Surrogate-model predictions

monoclinic HfO2, substitutional Li on the Hf sublattice beside As replacing a Hf atom
functional: ML-HSE06
pair binding energy (As_Hf(+1) + Li_Hf(-3) → As_Hf–Li_Hf(-2)): 1.21 eV

monoclinic ZrO2, Be_Zr substitution next to substitutional Hf on the Zr sublattice
functional: estimated HSE06
binding energy of the pair in charge state +1: 0.07 eV

alpha-SnO (space group P4/nmm), Te-on-O substitution directly beside the Fe interstitial
functional: ML-estimated HSE06
complex binding energy for total charge +1: 0.16 eV

rutile SnO2 (space group P42/mnm), first-neighbour pair formed by a single F interstitial and N at an interstitial site
functional: ML-estimated HSE06
binding energy in the neutral charge state: 2.02 eV

hafnon, HfSiO4, Ga substituting for Hf in the first coordination shell of Ta at a site normally held by Si
functional: estimated HSE06
binding energy (positive if they attract) (Ga_Hf(-1) + Ta_Si(0) → Ga_Hf–Ta_Si(-1)): 0.59 eV

β-Ga2O3, complex of scandium replacing a gallium atom and a carbon interstitial
functional: ML-estimated HSE06
binding energy (positive if they attract) (Sc_Ga(0) + C_i(0) → Sc_Ga–C_i(0)): 0.29 eV

BeO (space group P63mc), interstitial Ge in charge state 0, wurtzite
functional: surrogate r2SCAN
rate-limiting migration barrier: 1.1 eV

alpha-Al2O3 (space group R-3c), Re on Al's site next to interstitial C
functional: ML-HSE06
remark: shallow levels aren't counted
-2/-3 ionization level above the VBM: 7.61 eV